Surrogate-model predictions

According to ML-estimated HSE06 hybrid DFT, substitutional F on the O site complexed with substitutional Fe on the Al site (F_O–Fe_Al) in alpha-aluminum(III) oxide (remark: shallow levels aren't counted) has a triple donor level (+3/+2) above Ev of 0.03 eV.
According to surrogate HSE06 hybrid DFT, substitutional Sc on the Ga site complexed with substitutional W on the Ga site (Sc_Ga–W_Ga) in gallium monoarsenide has an association energy for Sc_Ga^0 + W_Ga^+3 -> (Sc_Ga-W_Ga)^+3 (> 0 is attractive) of -0.04 eV.
At the ML-estimated HSE06 hybrid DFT level, substitutional Ga on the O site complexed with H at an interstitial site (Ga_O–H_i) in low quartz (silicon(IV) oxide) shows an association energy for Ga_O^-1 + H_i^+1 -> (Ga_O-H_i)^0 (> 0 is attractive) of 3.19 eV.
At the surrogate HSE06 hybrid DFT level, Fe on Hf's site next to interstitial H in HfO2 in Pca21 (remark: shallow levels aren't counted) shows a double donor level (+2/+1) above Ev of 0.61 eV.